Surrogate-model predictions

orthorhombic BaPd(010) on top of cubic Ag(100) by ML-estimated r2SCAN+rVV10 => work of separation per unit area 1.2 J m-2